# Learned estimates of DFT results (not first-principles results)

orthorhombic AgNiCo₂F₈ (silver nickel cobalt fluoride) (Cmmm), (110) facet, from the bulk band edges; ML-r2SCAN+U; ionization potential 6.87 eV
cubic Pd (Fm-3m), isolated V impurity; ML-r2SCAN; heat of solution from its element -1.54 eV
orthorhombic intermetallic MnNiFe (Pnma), (100) facet; ML-r2SCAN; work function 3.85 eV
crystalline Mo₃Rh/HfO₂, with 7 O/nm² at the interface; ML-r2SCAN (remark: a learned potential made the glass; this method failed a lab check); effective work function 4.74 eV
monoclinic Zn₂HfO₄ (zinc hafnium oxide) (C2/m), (100) facet; ML-r2SCAN; ionization potential 6.38 eV
tetragonal intermetallic Mn₄Au₁₅Ga (P4/mmm); ML-r2SCAN; plasma frequency 5.37 eV
rhombohedral intermetallic BaPd₂Pt (R-3m); ML-r2SCAN; resistivity at 300 K 59 μΩ cm
Pm-3m Ni3Si(100) on I-42d SiO2(100), fit 2; ML-r2SCAN+rVV10 with HSE06 band edges (remark: this method failed a lab check); electron barrier 3.45 eV